Estimates from a network trained on simulations for real and hypothetical materials.

crystal, symmetry, system, theory, remark, result
"junction between Si1−xGex (x = 0.40625) and Au, strained to Si0.75Ge0.25 (110)", -, -, ML-HSE06 + spin-orbit coupling, this method failed a lab check, hole barrier from the first layer into the second -0.01 eV
amorphous Hf43Ga21Zn20Al16 oxide, -, -, ML-r2SCAN+rVV10, a learned potential made the glass, density 7.12 g/cm³
AlSb/Zn0.3125Cd0.6875Se on GaSb(110), -, -, ML-HSE06 + spin-orbit coupling, this method failed a lab check, hole barrier from the first layer into the second 1.19 eV
SrCdSi14P12, #2, (100) surface, ML-r2SCAN+rVV10, -, ionization energy 4.79 eV
Sc2NiAl, #119, -, ML-DFT (r2SCAN), -, bulk modulus 91 GPa
a-In0.55Mg0.45Ox, -, -, ML-r2SCAN+rVV10, a learned potential made the glass, density 5.50 g/cm³
film of Zr5Si3 on O-terminated diamond(111), -, -, ML-DFT (r2SCAN), -, interface energy -5.47 J/m²
Ag6Zr6HBr18, #1, "pair of Ag_Zr and Zr_Ag antisite defects, charge: 0", ML-DFT (r2SCAN), -, energy to exchange two nearby atoms 2.10 eV